# Output of a DFT surrogate for real and hypothetical materials (not calculations)

Task: estimate the ML-r²SCAN+rVV10 result for amorphous Hf71La17Fe12 oxide (remark: a learned potential made the glass).
Answer: formation energy -3.60 eV/atom

Q: What does ML-r²SCAN with HSE06 band edges give for a Mg dopant on an In site in ordered In0.125Ga0.875N (Cm, No. 8) (remark: further charges may be stable)?
A: The transition level above valence band (0/-1) is 0.27 eV.

Q: What does ML-r²SCAN+rVV10 with HSE06 band edges give for tantalum dioxide (100) on lead selenide (100) (remark: this method failed a lab check)?
A: The electron barrier is -0.34 eV.

Q: What does ML-r²SCAN+U+rVV10 give for Nb2WO7 (I4/mmm, No. 139)?
A: The formation energy is -2.54 eV/atom.

Q: What does ML-r²SCAN+U give for TlCoBiF6 (C2/m, No. 12)?
A: The predicted band gap is 3.76 eV.

Q: What does ML-r²SCAN+rVV10 give for ordered SrLi3Sn0.5Ge0.5PbCl9 (P2_1/c, No. 14) (at a temperature of 300 K)?
A: The isotopically pure lattice thermal conductivity is 0.51 W/(m K).

Q: What does ML-r²SCAN+rVV10 give for Pm-3m TbHg(110) on Pm-3m YAg(111) (remark: this method failed a lab check)?
A: The work of separation is 2.17 J/m².

Q: What does ML-HSE06 + spin-orbit coupling give for the interface of In0.5625Ga0.4375As0.875P0.125 with Al0.375In0.625As grown on GaAs(110) (remark: this method failed a lab check)?
A: The hole barrier from the first layer into the second is 0.09 eV.

Task: estimate the ML-DFT-r2SCAN result for TaFeIn2 (Cmcm, No. 63).
Answer: formation energy 0.16 eV/atom

Q: What does ML-DFT-r2SCAN give for melt-quenched amorphous aluminum boron oxynitride (Al0.55B0.45O0.965N0.357) (remark: a learned potential made the glass)?
A: The static dielectric constant is 7.08.

Task: estimate the ML-r²SCAN+rVV10 result for melt-quenched amorphous Se0.64As0.27Ge0.09 (remark: a learned potential made the glass).
Answer: density 4.32 g/cm³

Q: What does ML-DFT-HSE06 give for a neutral vacant S site in BaScAuS3 (Cmcm, No. 63) (S-rich regime)?
A: The formation energy is 1.75 eV.

Task: estimate the ML-r²SCAN+rVV10 result for CsKHfO3 (R-3, No. 148).
Answer: bulk modulus 49.6 GPa

Task: estimate the ML-r²SCAN+rVV10 result for O20H28Br2B8 (C2/m, No. 12).
Answer: hole mass 14.2 m_e

Task: estimate the ML-DFT-r2SCAN result for La6Y6Al4CuAg(01-12) (P-3m1, No. 164).
Answer: surface energy 1.01 J/m2

Task: estimate the ML-r²SCAN+rVV10 with HSE06 band edges result for the vanadium nitride (100)/hafnium disulfide monolayer contact (remark: this method failed a lab check).
Answer: electron barrier 0.26 eV